Surrogate-model predictions

Q: What does ML-predicted r²SCAN+rVV10 give for CuTe(001)/CuSe2(010)?
A: The W_sep is 0.3 J/m2.

Task: estimate the ML-predicted r²SCAN+rVV10 result for FeNi3(111)/hexagonal MoS2(0001) (remark: this method failed a lab check: work of separation).
Answer: W_sep 1.46 J/m2

Task: estimate the ML-predicted r²SCAN+rVV10 result for TiSb2(101)/NbC(100).
Answer: W_sep 1.31 J/m2

Task: estimate the ML-predicted r²SCAN+rVV10 result for Nb6C5(021)/Cu2GeTe3(121).
Answer: W_sep 1.92 J/m2

Task: estimate the ML-predicted r²SCAN+rVV10 result for TbAs(100)/MgAu(111).
Answer: W_sep 1.3 J/m2

Q: What does ML-predicted r²SCAN+rVV10 give for Zr(0001) on PdSi(011) (MnP structure) (remark: this method has passed no lab check, and failed one on pairs that react)?
A: The W_sep is 3.76 J/m2.

Task: estimate the ML-predicted r²SCAN+rVV10 result for I4/m Ti5Se4(110) on P212121 Ag2SiO3(001) (remark: this method failed a lab check: work of separation).
Answer: W_sep 1.45 J/m2

Q: What does ML-predicted r²SCAN+rVV10 give for La10Si8O3(10-10)/YIr2(111)?
A: The W_sep is 3.2 J/m2.

Q: What does ML-predicted r²SCAN+rVV10 give for VIr3(100)/Cu(111)?
A: The W_sep is 4.36 J/m2.

Q: What does ML-predicted r²SCAN+rVV10 give for Imm2 Cu2GeTe3(010) on P63/mmc Ti2AlN(0001)?
A: The W_sep is 2.77 J/m2.

Task: estimate the ML-predicted r²SCAN+rVV10 result for Nb3Sn(100)/Zr3Te(110).
Answer: W_sep 3.61 J/m2

Task: estimate the ML-predicted r²SCAN+rVV10 result for hexagonal NbN(10-10)/Ag2SO4(111) (remark: this method failed a lab check: work of separation).
Answer: W_sep 0.78 J/m2